Formula; Symmetry; System; Functional; Work function [eV]
orthorhombic ScNb₂C₂; Immm; (103) facet; ML-r2SCAN; 3.72
orthorhombic Ba₃ZnSi₃; Imm2; (100) facet; ML-r2SCAN; 2.65
orthorhombic Ga₃MoRh; Cmcm; (010) facet; ML-r2SCAN; 4.38
tetragonal TiV₂C; P4/nmm; (112) facet; ML-r2SCAN; 3.79